Surrogate-model predictions

At the estimated r2SCAN+rVV10 level, Pm-3m BaMoO3(110) on P-3m1 Ba3MgNb2O9(11-20) (remark: this method failed a lab check: work of separation) shows a work of separation of 2.02 J/m².

At the estimated r2SCAN+rVV10 level, TiAl3(112) [I4/mmm]/Ti2GaN(0001) [P6_3/mmc] shows a work of separation of 4.1 J/m².

At the estimated r2SCAN+rVV10 level, Bi(01-12) [R-3m]/YGe(111) [Cmcm] shows a work of separation of 1.15 J/m².

According to estimated r2SCAN+rVV10, ThIr5(0001) [P6/mmm]/HfB12(111) [Fm-3m] has a work of separation of 6.36 J/m².

According to estimated r2SCAN+rVV10, LiPb(10-11) [R-3m]/MnPd(001) [P4/mmm] has a work of separation of 2.16 J/m².

According to estimated r2SCAN+rVV10, Zr3Te(101) [I-4]/ScAl3(110) [Pm-3m] has a work of separation of 2.22 J/m².

According to estimated r2SCAN+rVV10, NiSb(0001) [P6_3/mmc]/ScAlCO(01-12) [R-3m] (remark: this method failed a lab check: work of separation) has a work of separation of 2.01 J/m².

At the estimated r2SCAN+rVV10 level, F-43m NiMnSb(100) on Fm-3m PbS(100) (remark: this method failed a lab check: work of separation) shows a work of separation of 1.67 J/m².

At the estimated r2SCAN+rVV10 level, AlB2(10-12) [P6/mmm]/Ga2Te5(121) [I4/m] (remark: this method failed a lab check: work of separation) shows a work of separation of 1.06 J/m².

At the estimated r2SCAN+rVV10 level, TiAl(101) [P4/mmm]/HfSe2(0001) [P-3m1] (remark: this method failed a lab check: work of separation) shows a work of separation of 0.93 J/m².

According to estimated r2SCAN+rVV10, Rh2P(111) [Fm-3m]/Hf2S(10-10) [P6_3/mmc] has a work of separation of 2.54 J/m².

At the estimated r2SCAN+rVV10 level, I-43m Pd16S7(110) on Pnma TiSi(110) shows a work of separation of 3.33 J/m².

According to estimated r2SCAN+rVV10, MgPd(110) [Pm-3m]/Ti3O(0001) [P-31c] has a work of separation of 3.33 J/m².

At the estimated r2SCAN+rVV10 level, Fm-3m ThSe(100) on Fm-3m Th(111) shows a work of separation of 1.68 J/m².

According to estimated r2SCAN+rVV10, Mo3B2(201) [P4/mbm]/MgCu2(110) [Fd-3m] has a work of separation of 3.46 J/m².

At the estimated r2SCAN+rVV10 level, Y4C5(110) [Pbam]/YNi2(100) [Fd-3m] shows a work of separation of 2.61 J/m².

According to estimated r2SCAN+rVV10, TaN(10-10) [P-6m2]/TlSbTe2(01-12) [R-3m] (remark: this method failed a lab check: work of separation) has a work of separation of 0.46 J/m².

At the estimated r2SCAN+rVV10 level, SrHfO3(010) [Pnma]/SrS(100) [Fm-3m] shows a work of separation of 1.82 J/m².

At the estimated r2SCAN+rVV10 level, the Tl(0001)–CaCO3(10−14) (calcite type) interface (remark: this method failed a lab check: a work of adhesion's change between two substrates) shows a work of separation of 0.4 J/m².

According to estimated r2SCAN+rVV10, YGe3(001) [Cmcm]/Ti8C5(0001) [R-3m] has a work of separation of 3.44 J/m².

At the estimated r2SCAN+rVV10 level, RbGeI3(100) [Pm-3m]/RuGa2(111) [Fddd] shows a work of separation of 0.74 J/m².

According to estimated r2SCAN+rVV10, Immm Nb3B4(001) on Fd-3m MgCu2(100) has a work of separation of 3.44 J/m².

At the estimated r2SCAN+rVV10 level, W(100) [Im-3m]/Tc(10-10) [P6_3/mmc] shows a work of separation of 5.59 J/m².

According to estimated r2SCAN+rVV10, Sr3P4(110) [Fdd2]/LiF(100) [Fm-3m] has a work of separation of 0.42 J/m².